Surrogate-model predictions

{"formula": "o-HfO2", "sg": "Pca21", "case": "As_O-O_i complex", "xc": "ML-estimated HSE06", "energy lowering upon pairing, As_O(+5) + O_i(0) → As_O–O_i(+5) [eV]": 3.02}